Surrogate-model predictions

AuZn(110) on a Li(100) substrate by surrogate r2SCAN+rVV10 => ideal work of separation (W_sep) 2.27 J m-2